Estimates, from a fitted model

Columns: ML-estimated band-gap energy [eV]; ML-estimated dielectric constant
ordered BaSrB₂O₅: 5.45, 8.8
Cd₀.₉Co₀.₁Ga₂Se₄: 2.29, 10.2
Ca₂HgAs₂: 0.85, 20.4
RuSr1.8Ba0.2GdCu2O8: 1.02, 25.7
Cs(BiS₂)₂: 1.28, 38.6
Ga₀.₆Ir₀.₄Br₃: 2.47, 5.00
NaSb₀.₄P₀.₆Se₂: 1.86, 13.2
SrBeSnS4: 2.87, 9.9